Estimates, from a fitted model

Each compound, then its ML-estimated static dielectric constant
Fe0.2Ni0.8S: 15.7
ZrCa4N4: 15.4
PdTl2N2Cl2O4: 8.0
monoclinic Mn2O5Sn (#14): 15.8
CaGeMn2O6: 14.2
NaTaS3: 35.0
SrP2PtO8: 7.7
Nb2Gd4Na2Rb2O13: 19.4
CeTiNbO6: 38.4
Ca5Ta3.5Nb0.5O15: 33.5
CaO7Ti2Zn2: 66
VCrSr2O6: 18.2
Mg2Mn3O8: 11.7
Sr3Ge5TeO16: 9.4
Ca0.92Pb0.08I2: 7.7
perovskite CoGdO3: 18.2
Ca2LaTaO6: 28.7
cubic Mn0.493Fe2.2752Mg0.1978O4 (#227): 16.3
Lu2Ca5Ge4SeO19: 12.3
Pt3Ti4CaO12: 56
VSrNaO4: 10.0
Ca4Er0.3Dy0.7B3O10: 10.5
WVAlRb2O8: 8.2
BiNb4YBa2O15: 64